Calculated results with some random noise added

A defect pair of a beryllium atom occupying a gallium lattice site and a sulfur atom occupying an oxygen lattice site in β-Ga$_2$O$_3$ (C2/m) was studied in approximate HSE06, where its transition level below conduction band (+3/+1) equals 2.24 eV.